# ML estimates for possibly hypothetical materials (not calculations)

Calculations on amorphous Ta0.77Hf0.18Ga0.05O2.36 with ML-r²SCAN with HSE06's shift (remark: a learned potential made the glass; this method failed a lab check) yield a predicted Tauc gap of 4.73 eV.